- InAgIrSc (space group F$\bar{4}$3m): ML-r2SCAN universal anisotropy index A^U 4
- CaLaPdPt (space group Amm2): ML-r2SCAN universal anisotropy index A^U 0.3
- TaCu$_2$LuSr$_2$O$_8$ (space group P4/mmm): ML-r2SCAN universal anisotropy index A^U 0.9
- AgNiAsS2 (space group Cmc21): ML-r2SCAN universal anisotropy index A^U 1.8
- Zn$_2$MgPdSr (space group I$\bar{4}$m2): ML-r2SCAN universal anisotropy index A^U 0.4
- NaPbF$_4$ (space group I4/mcm): ML-r2SCAN universal anisotropy index A^U 0.23
- Zr$_5$MnSi$_6$Ag$_{12}$ (space group P312): ML-r2SCAN universal anisotropy index A^U 0.4
- Ti2NiMg (space group I-4): ML-r2SCAN universal anisotropy index A^U 1.1
- Rh$_6$Ba$_2$O (space group Fm$\bar{3}$m): ML-r2SCAN universal anisotropy index A^U 0.23
- GaCuBaGe$_2$ (space group I$\bar{4}$m2): ML-r2SCAN universal anisotropy index A^U 0.27
- Ta$_{20}$Si$_{12}$C (space group P2/m): ML-r2SCAN universal anisotropy index A^U 0.16
- MnPd4PtAs (space group P4/mmm): ML-r2SCAN universal anisotropy index A^U 0.3
- RhMn$_2$Y$_3$Ge$_3$ (space group Amm2): ML-r2SCAN universal anisotropy index A^U 0.22
- Zr$_2$BrC (space group Cmcm): ML-r2SCAN universal anisotropy index A^U 0.8
- Sn$_3$Ni$_2$ (space group P6$_3$/mmc): ML-r2SCAN universal anisotropy index A^U 0.17
- Sn$_3$Cr$_2$Ti$_6$HfP$_{12}$O$_{48}$ (space group Pm): ML-r²SCAN+U universal anisotropy index A^U 0.7
- Ga$_2$IrSc$_6$ (space group P$\bar{6}$2m): ML-r2SCAN universal anisotropy index A^U 0.4
- Ba4La3 (space group I4/mmm): ML-r2SCAN universal anisotropy index A^U 1.4
- Nb$_7$Ba$_8$O$_{24}$ (space group P3m1): ML-r2SCAN universal anisotropy index A^U 0.4
- Sn$_2$Al$_2$Au$_6$Ba (space group P$\bar{1}$): ML-r2SCAN universal anisotropy index A^U 2.4
- CrSn6Sb (space group P-62c): ML-r2SCAN universal anisotropy index A^U 0.5
- RuCoSc$_6$ (space group I4/mmm): ML-r2SCAN universal anisotropy index A^U 0.4
- Al$_2$NbTi$_3$C$_2$ (space group P3m1): ML-r2SCAN universal anisotropy index A^U 0.03
- Ca$_2$Fe$_3$Mn$_3$O$_{12}$ (space group C2/c): ML-r²SCAN+U universal anisotropy index A^U 0.27
- W$_5$Ru$_2$Ti$_3$O$_{22}$ (space group Immm): ML-r²SCAN+rVV10 universal anisotropy index A^U 1.1
- GaAlYNd$_{12}$Sr (space group P4mm): ML-r2SCAN universal anisotropy index A^U 0.5
- AgLa$_2$Si (space group P4/mmm): ML-r2SCAN universal anisotropy index A^U 0.5
- MgUGe (space group P4/nmm): ML-r2SCAN universal anisotropy index A^U 0.3
- Zr$_4$La$_3$Si$_4$ (space group Immm): ML-r2SCAN universal anisotropy index A^U 0.5
- Mo$_5$Zn$_2$Ba$_9$O$_{21}$ (space group C2/c): ML-r²SCAN+U universal anisotropy index A^U 0.20
- SrCuIrBa (space group R3m): ML-r2SCAN universal anisotropy index A^U 6
- Sn$_4$Ti$_2$Pt (space group C2/m): ML-r2SCAN universal anisotropy index A^U 0.5